Predictions of a model fitted to DFT for possibly hypothetical materials

We ran ML-r2SCAN+rVV10 on the hexagonal Zr(101̄1)/tetragonal BaSrTi₂O₆(100) [perovskite (110)] interface (remark: this method failed a lab check) and found that its W_sep is 2.55 J m-2.
We ran ML-r2SCAN+rVV10 on P63/mmc Ru(10-10) on Pnnm SrCl2(100) (remark: this method failed a lab check) and found that its W_sep is 0.75 J m-2.
When the L12 HfIr₃(100)/rhombohedral Sr₃P₂O₈(0001) interface is calculated with ML-r2SCAN+rVV10 (remark: this method failed a lab check), the W_sep is 0.91 J m-2.
When the γ′-Cu₃Al(001)/chalcopyrite ZnSnSb₂(101) interface is calculated with ML-r2SCAN+rVV10 (remark: this method failed a lab check), the W_sep is 1.37 J m-2.
We ran ML-r2SCAN+rVV10 on the trigonal CaCd₂Sb₂(0001)/orthorhombic Bi₂S₃(100) interface (remark: this method failed a lab check) and found that its W_sep is 0.41 J m-2.
When the monoclinic CuAl(101̄)/orthorhombic HfSi₂(010) interface is calculated with ML-r2SCAN+rVV10 (remark: this method failed a lab check), the W_sep is 3.05 J m-2.
We ran ML-r2SCAN+rVV10 on the cubic CrN(100)/tetragonal AgInS₂(101) interface (remark: this method failed a lab check) and found that its W_sep is 0.90 J m-2.
We ran ML-r2SCAN+rVV10 on the tetragonal CuInS₂(110)/delafossite PtCoO₂(011̄2) interface (remark: this method failed a lab check) and found that its W_sep is 1.08 J m-2.